Machine-learning estimates, not calculations

The Cl-Mn pair (Cl$_\text{i}$–Mn$_\text{i}$) in ZB GaAs was studied in ML-predicted HSE06, where its binding energy (positive if they attract) (between neutral defects) equals 1.1 eV.

The Fe-Ni pair (Fe$_\text{Ga}$–Ni$_\text{i}$) in hexagonal GaN was studied in ML-predicted HSE06, where its binding energy (positive if they attract) (between neutral defects) equals 0.52 eV.

Within ML-estimated HSE06, the Cd-N pair (Cd$_\text{Hf}$–N$_\text{i}$) in monoclinic HfO$_2$ (P2$_1$/c) is found to have a binding energy (positive if they attract) (Cd_Hf(0) + N_i(+3) → Cd_Hf–N_i(+3)) of 1.21 eV.

Within ML-HSE06, the Na-Y pair (Na$_\text{Al}$–Y$_\text{Al}$) in 2H-AlN is found to have a binding energy (positive if they attract) (Na_Al(0) + Y_Al(0) → Na_Al–Y_Al(0)) of 0.21 eV.